Estimated by a model fitted to DFT

C_int in the -2 charge state in CdTe (zinc-blende) was studied in ML-estimated r2SCAN, where its activation energy for migration equals 0.87 eV.